# Output of a DFT surrogate (not calculations)

| formula | symmetry | system | method | remark | result |
|---|---|---|---|---|---|
| CaSnF$_6$ | R-3 | native F interstitial, growth conditions most conducive to defect formation | ML-r²SCAN with HSE06 band edges | further charges may be stable | formation energy with Fermi level at valence band top (charge -1) 4.80 eV |
| GaSb$_{0.625}$P$_{0.375}$/InP on GaAs(001) | - | - | ML-HSE06+SOC | - | predicted second layer's gap 1.43 eV |
| Ba$_4$SbAsBr$_2$ | P2/m | - | ML-r²SCAN+rVV10 | - | predicted least direct gap with spin-orbit coupling 1.03 eV |
| Cd$_2$HgBr$_2$Cl$_4$ | C2/m | - | ML-r²SCAN+SOC | - | conduction spin splitting coefficient α 0.0000 eV Å |
| SrAlON | Pca2$_1$ | - | ML-r²SCAN shifted to the HSE06 gap | - | refractive index at long wavelengths 1.96 |
| Gd$_2$MgCrO$_6$ | P-1 | - | ML-HSE06 hybrid DFT | - | density 7.20 g/cm³ |
| Sr13La4Mg15Al2Au4 | Amm2 | - | ML-r2SCAN meta-GGA | - | absorption of a small sphere in water (400 to 700 nm) 34.3 μm²/μm³ |
| Ti$_7$Nb$_7$Fe$_{38}$Si$_8$ | P-1 | - | ML-r2SCAN meta-GGA | - | isochoric specific heat at 298 K 0.399 J/(g K) |